# A fitted model's guesses for real and hypothetical materials (not simulated directly)

β-AlGaO3/β-Ga2O3 heterostructure (substrate: β-Al0.75In0.25GaO3(010)) / an ML model of a dielectric-dependent hybrid + SOC (remark: this method failed a lab check) / band offset VBM(β-AlGaO3) − VBM(β-Ga2O3) -0.01 eV
Rb2ScInSe4 (rubidium scandium indium selenide) [R-3m], (01-15) face / ML-r²SCAN+rVV10 / surface energy γ 0.43 J m-2